# Neural-network predictions for known or invented materials (not calculations)

| Formula | Symmetry | System | Method | Site-exchange energy for two neighboring atoms [eV] |
|---|---|---|---|---|
| Ge3Al | P-4m2 | Al_Ge–Ge_Al double antisite, charge: 0 | ML-DFT (r2SCAN) | 0.23 |
| La14ScMg | P4/mmm | Sc_Mg–Mg_Sc double antisite, charge: 0 | ML-DFT (r2SCAN) | -0.07 |
| ScTi2Al4 | I4/mmm | Al_Sc–Sc_Al double antisite, charge: 0 | ML-DFT (r2SCAN) | 1.85 |
| Rh2FeGa | P4/mmm | Ga and Rh on each other's sites, charge: 0 | ML-DFT (r2SCAN) | 1.65 |
| C10H13NO | P21 | O_H–H_O double antisite, charge: 0 | ML-DFT (r2SCAN) | 0.52 |
| VPtNi | Pnma | paired V-on-Pt and Pt-on-V antisites, charge: 0 | ML-DFT (r2SCAN) | 1.17 |
| BeAlSiAs3 | C2 | Be_Al–Al_Be double antisite, charge: 0 | ML-r2SCAN+rVV10 | 0.30 |
| Cs9In3Hg2P10 | P-1 | Cs_In–In_Cs double antisite, charge: 0 | ML-r2SCAN+rVV10 | 2.00 |
| olivine Mn2GeO4 | - | Mn_Ge–Ge_Mn double antisite, charge: 0 | ML-r2SCAN+U | 2.37 |
| Mg4ZnCd3Sn8P16 | I-4 | Cd_Mg–Mg_Cd double antisite, charge: 0 | ML-DFT (r2SCAN) | -0.07 |
| Sc2CoGaC | P4/mmm | Co and C on each other's sites, charge: 0 | ML-DFT (r2SCAN) | 2.44 |
| YHf3Ga2Ge3B4 | I-4m2 | Ga_Ge–Ge_Ga double antisite, charge: 0 | ML-DFT (r2SCAN) | 0.20 |
| Ba6Fe2NiO6F8 | P1 | Fe_Ba–Ba_Fe double antisite, charge: 0 | ML-r2SCAN+U | 3.43 |
| Mg3Al | I4/mmm | Mg_Al–Al_Mg double antisite, charge: 0 | ML-DFT (r2SCAN) | 0.39 |
| Zn2V2O7 | C2/c | paired V-on-Zn and Zn-on-V antisites, charge: 0 | ML-DFT (r2SCAN) | 2.77 |
| Nb2Te3 | C2/m | Nb and Te on each other's sites, charge: 0 | ML-r2SCAN+rVV10 | 4.70 |